Estimates, from a fitted model

ML-estimated heat of formation [eV atom⁻¹]:
Cl2La2MoO14Rb2: -1.71
CaCe2N3: -1.68
Gd9OsN7Cl2: -1.75
BaAl2S4: -1.81
Pd3C: 0.04
Zr0.85Hf0.15N0.56: -1.51
K2PbBr6: -1.28
Ba6Os2ON6: -0.98
HgH2O2: -0.75
AgO2: 0.08
Zn11In2: -0.03
FN6 (Pnma): 0.35
YbMo7: 0.02
Ti0.88V0.12O2 (I41/amd): -3.17
Lu2Se3: -2.02
H10Pd2P8O27: -1.83